Surrogate-model predictions

Q: What does ML-predicted r2SCAN+rVV10 give for Tm(0001) [P63/mmc]/RbTbSe2(10-14) [R-3m] (remark: this method failed a lab check: work of separation)?
A: The work of separation is 1.33 J/m².

Q: What does ML-predicted r2SCAN+rVV10 give for Mo3Al2C(110) [P4132]/Ca3SnO(110) [Pm-3m] (remark: this method failed a lab check: work of separation)?
A: The work of separation is 1.83 J/m².

Q: What does ML-predicted r2SCAN+rVV10 give for YbSi2(11-21) [P6/mmm]/LaTe(100) [Fm-3m]?
A: The work of separation is 1.51 J/m².

Q: What does ML-predicted r2SCAN+rVV10 give for P-3m1 Co2AlSi2(0001) on Fm-3m KBr(100) (remark: this method failed a lab check: work of separation)?
A: The work of separation is 0.36 J/m².